Estimated by a model fitted to DFT

Compound & Functional & Remark & Result \\
\hline
cubic FeS2(100)/orthorhombic Sb2S3(100) junction & surrogate r2SCAN+rVV10 & - & ideal work of separation (W_sep) 0.47 J/m2 \\
cubic ScS(100)/rhombohedral Bi2Se3(0001) junction & surrogate r2SCAN+rVV10 & this method failed a lab check: work of separation & ideal work of separation (W_sep) 0.7 J/m2 \\
tetragonal TaAs(001)/hexagonal Dy(10-11) junction & surrogate r2SCAN+rVV10 & - & ideal work of separation (W_sep) 3.49 J/m2 \\
Co2Si-type Ni2Ge(001)/cubic YIr2(100) junction & surrogate r2SCAN+rVV10 & - & ideal work of separation (W_sep) 3.71 J/m2 \\
CsCl-type TiRe(110)/tetragonal MgF2(110) junction & surrogate r2SCAN+rVV10 & this method failed a lab check: work of separation & ideal work of separation (W_sep) 0.8 J/m2 \\
Fm-3m Mg2Ge(111) on Pnma MoO3(100) & surrogate r2SCAN+rVV10 & - & ideal work of separation (W_sep) 1.34 J/m2 \\
orthorhombic Pd7Se4(010)/cubic SrHg(100) junction & surrogate r2SCAN+rVV10 & - & ideal work of separation (W_sep) 2.7 J/m2 \\
Pbcn Mo2C(111) on Pmc21 AlGaN2(110) [wurtzite (10-10)] & surrogate r2SCAN+rVV10 & this method failed a lab check: work of separation & ideal work of separation (W_sep) 2.67 J/m2 \\
orthorhombic Pd3B(010)/ε-GaSe(0001) junction & surrogate r2SCAN+rVV10 & this method failed a lab check: work of separation & ideal work of separation (W_sep) 0.92 J/m2 \\
Li(110) on TiAl-terminated Ti3AlN(001) (antiperovskite structure) & surrogate r2SCAN+rVV10 & this method has passed no lab check, and failed one on pairs that react & separation work 1.7 J/m2 \\
TiSi2(001) [Cmcm]/cubic NiAl(110) junction & surrogate r2SCAN+rVV10 & - & ideal work of separation (W_sep) 2.69 J/m2 \\
Pnma SrH2(100) on P21/m ZrSe3(001) & surrogate r2SCAN+rVV10 & - & ideal work of separation (W_sep) 0.48 J/m2 \\
tetragonal AgInS2(110)/trigonal CaMg2N2(10-11) junction & surrogate r2SCAN+rVV10 & - & ideal work of separation (W_sep) 0.81 J/m2 \\
Pm-3m ThRh3(100) on P-6m2 WN(10-12) & surrogate r2SCAN+rVV10 & - & ideal work of separation (W_sep) 5.68 J/m2 \\
tetragonal Ba2ZnN2(001)/cubic SiC2N4(100) junction & surrogate r2SCAN+rVV10 & - & ideal work of separation (W_sep) 1.24 J/m2 \\
tetragonal MnPd(110)/cubic GaP(110) junction & surrogate r2SCAN+rVV10 & this method failed a lab check: work of separation & ideal work of separation (W_sep) 1.92 J/m2 \\